Properties predicted by machine learning (not first-principles results).

Within ML-r2SCAN with HSE06 band edges, ScCu2Ga on BAs(001) (remark: this method failed a lab check) is found to have a Schottky barrier height for electrons of 1.03 eV.

Within ML-r2SCAN with HSE06 band edges, the ZrIr$_{3}$/SiGe (001) metal-semiconductor junction (remark: this method failed a lab check) is found to have a Schottky barrier height for electrons of 0.62 eV.

Within ML-r2SCAN with HSE06 band edges, the CaAu$_{5}$/AlN (0001) metal-semiconductor junction (remark: this method failed a lab check) is found to have a Schottky barrier height for electrons of 2.48 eV.

AuCu3 on α-Ga2O3(11-20) was studied in ML-r2SCAN with HSE06 band edges (remark: this method failed a lab check), where its Schottky barrier height for electrons equals 1.18 eV.

Within ML-r2SCAN with HSE06 band edges, the CoGa$_{3}$/InGaP$_{2}$ (110) metal-semiconductor junction (remark: this method failed a lab check) is found to have a Schottky barrier height for electrons of 0.85 eV.

the Nb$_{3}$Sn/AlN (000$\bar{1}$) metal-semiconductor junction was studied in ML-r2SCAN with HSE06 band edges (remark: this method failed a lab check), where its Schottky barrier height for electrons equals 2.02 eV.

the TiNi$_{3}$/Si (001) metal-semiconductor junction, with Sc segregation was studied in ML-r2SCAN with HSE06 band edges (remark: this method failed a lab check), where its Schottky barrier height for electrons equals 0.40 eV.

Within ML-r2SCAN with HSE06 band edges, the HfRu/Ge (001) metal-semiconductor junction (remark: this method failed a lab check) is found to have a Schottky barrier height for electrons of 0.47 eV.

Within ML-r2SCAN with HSE06 band edges, AuGa on BP(001) (remark: this method failed a lab check) is found to have a Schottky barrier height for electrons of 1.15 eV.

Mg2Er on SiGe(001) was studied in ML-r2SCAN with HSE06 band edges (remark: this method failed a lab check; 4f levels left out), where its Schottky barrier height for electrons equals 0.30 eV.

the MoAl$_{5}$/CdSe (0001) metal-semiconductor junction was studied in ML-r2SCAN with HSE06 band edges (remark: this method failed a lab check), where its Schottky barrier height for electrons equals -0.42 eV.

the Y$_{3}$Ge$_{5}$/AlGaN$_{2}$ (0001) metal-semiconductor junction was studied in ML-r2SCAN with HSE06 band edges (remark: this method failed a lab check), where its Schottky barrier height for electrons equals 1.69 eV.

Within ML-r2SCAN with HSE06 band edges, NbZn3 on BeTe(001) (remark: this method failed a lab check) is found to have a Schottky barrier height for electrons of 1.92 eV.

the ZrOs/4H-SiC (0001) metal-semiconductor junction was studied in ML-r2SCAN with HSE06 band edges (remark: this method failed a lab check), where its Schottky barrier height for electrons equals 1.34 eV.

the PdSn/β-Ga$_{2}$O$_{3}$ (100) metal-semiconductor junction was studied in ML-r2SCAN with HSE06 band edges (remark: this method failed a lab check), where its Schottky barrier height for electrons equals 0.57 eV.

Within ML-r2SCAN with HSE06 band edges, the Rh$_{2}$Sn/ZnO (10$\bar{1}$0) metal-semiconductor junction (remark: this method failed a lab check) is found to have a Schottky barrier height for electrons of 0.16 eV.

Within ML-r2SCAN with HSE06 band edges, the TiOs/SiGe (001) metal-semiconductor junction (remark: this method failed a lab check) is found to have a Schottky barrier height for electrons of 0.52 eV.

Within ML-r2SCAN with HSE06 band edges, Sc3FeC4 on Ge(001) (remark: this method failed a lab check) is found to have a Schottky barrier height for electrons of 0.35 eV.

Within ML-r2SCAN with HSE06 band edges, the ZrOs/AlGaN$_{2}$ (10$\bar{1}$0) metal-semiconductor junction (remark: this method failed a lab check) is found to have a Schottky barrier height for electrons of 1.44 eV.

Ta5B6 on β-Ga2O3(-201) was studied in ML-r2SCAN with HSE06 band edges (remark: this method failed a lab check), where its Schottky barrier height for electrons equals 0.00 eV.

Within ML-r2SCAN with HSE06 band edges, the Zr$_{2}$Ag/Si (110) metal-semiconductor junction, with P segregation (remark: this method failed a lab check) is found to have a Schottky barrier height for electrons of 0.36 eV.

the La$_{2}$Sb/Si (001) metal-semiconductor junction, with Sn segregation was studied in ML-r2SCAN with HSE06 band edges (remark: this method failed a lab check), where its Schottky barrier height for electrons equals 0.17 eV.

Within ML-r2SCAN with HSE06 band edges, the Zr$_{5}$Ge$_{3}$/AlGaN$_{2}$ (000$\bar{1}$) metal-semiconductor junction (remark: this method failed a lab check) is found to have a Schottky barrier height for electrons of 1.91 eV.

Within ML-r2SCAN with HSE06 band edges, the TiNi/α-Ga$_{2}$O$_{3}$ (11$\bar{2}$0) metal-semiconductor junction (remark: this method failed a lab check) is found to have a Schottky barrier height for electrons of 0.27 eV.